Estimates, from a fitted model

# ML-estimated atomic volume Ω [Å^3]; ML-estimated melting point [K]; ML-estimated ΔH_f [eV per atom]
Fe2Te4BrO12 is 14.84, 1052, -1.28
Ga₃BPd₃ is 14.20, 1090, -0.52
P2H2Os3C8O8 is 16.09, 856, -0.75
Fe₁₅O₂₂ is 10.05, 1779, -1.70
C₇H₅ClN₂S is 11.84, 528, 0.08
K₂LaB₅H₈O₁₄ is 10.79, 844, -2.12
CrH₁₅C₆Cl₃S₃ is 12.18, 414, -0.22
Pr₃NbO₇ is 14.50, 2257, -3.53
RbGd2Ag3Se5 is 25.9, 1328, -1.24
LaAl₂Co₂B is 15.32, 1534, -0.49
Nd₂BaCa₃Sb₂O₁₂ (P1, No. 1) is 14.08, 2187, -2.99
BaCuGaTe₃ (Pnma, No. 62) is 30.5, 1161, -0.90
H₃In₂Na₉O₁₅S₃ is 12.32, 1031, -1.79
CoPSe₂ is 18.13, 1091, -0.40
Hg3BiAsS3 is 24.8, 701, -0.19
Na₉Sb₄ is 29.4, 991, -0.49